{"compound": "MgP2", "space_group": "Pna21", "method": "ML-DFT (r2SCAN)", "effective mass of electrons [m₀]": 0.7}